CuH$_{12}$N$_2$O$_8$Si$_6$ (space group Fdd2) by ML-r2SCAN+rVV10 => estimated bandgap energy 1.73 eV
Ce$_2$Zn (space group I4/mmm) by ML-DFT-r2SCAN => estimated bandgap energy 0.00 eV
InN$_6$Ta$_3$ (space group Cmcm) by ML-DFT-r2SCAN => estimated bandgap energy 0.97 eV
Cr$_3$S$_4$Tc$_2$ (space group R3m) by ML-DFT-r2SCAN => estimated bandgap energy 0.00 eV
Cs$_2$K$_6$P$_3$Rb (space group P$\bar{3}$m1) by ML-DFT-r2SCAN => estimated bandgap energy 0.84 eV
Ge$_3$Pt$_9$Sr$_2$ (space group C2/c) by ML-DFT-r2SCAN => estimated bandgap energy 0.00 eV
Ga$_2$In$_4$Mg$_3$ (space group C2/m) by ML-DFT-r2SCAN => estimated bandgap energy 0.00 eV
KNaSe$_3$ (space group Cmc2$_1$) by ML-r2SCAN+rVV10 => estimated bandgap energy 0.93 eV
PrGdB2N4 (space group R32) by ML-DFT-r2SCAN (remark: 4f levels left out) => estimated bandgap energy 2.39 eV
ordered Ba$_5$Mg$_{0.75}$Zn$_{2.25}$Ir (space group Cmmm) by ML-DFT-r2SCAN => estimated bandgap energy 0.00 eV
Hf$_3$K$_2$Na$_4$Se$_9$ (space group P1) by ML-r2SCAN+rVV10 => estimated bandgap energy 1.79 eV
Rb3Pr2YTe6Se2S6 (space group C2/m) by ML-r2SCAN+rVV10 (remark: 4f levels left out) => estimated bandgap energy 0.69 eV
ZrTaAs (space group I4/mmm) by ML-OFR2 => estimated bandgap energy 0.00 eV
CrO$_3$Y (space group Pnma) by ML-r2SCAN+rVV10 => estimated bandgap energy 2.55 eV
Sc2Sb6Te17Rh4 (space group P42/mnm) by ML-r2SCAN+rVV10 => estimated bandgap energy 0.04 eV
Bi$_6$C$_5$O (space group P$\bar{4}$2m) by ML-DFT-r2SCAN => estimated bandgap energy 0.00 eV
Ag$_2$Au$_5$Hf$_{13}$ (space group P4/mmm) by ML-DFT-r2SCAN => estimated bandgap energy 0.00 eV
La$_{21}$Ni$_2$Pd$_3$Zn$_{28}$Zr$_7$ (space group P$\bar{4}$m2) by ML-DFT-r2SCAN => estimated bandgap energy 0.00 eV
Hf$_4$Se (space group I$\bar{4}$2d) by ML-DFT-r2SCAN => estimated bandgap energy 0.00 eV
Ti22N29 (space group C2/m) by ML-DFT-r2SCAN => estimated bandgap energy 0.00 eV
B$_2$GeRh$_2$Zr (space group Cmmm) by ML-DFT-r2SCAN => estimated bandgap energy 0.00 eV
Al$_2$Ga$_4$Zn$_5$ (space group C2/m) by ML-DFT-r2SCAN => estimated bandgap energy 0.00 eV
Ti7WSnO (space group C2221) by ML-r2SCAN0 => estimated bandgap energy 0.40 eV
CaCl$_{14}$Li$_8$Mg$_2$ (space group P1) by ML-r2SCAN0 => estimated bandgap energy 7.71 eV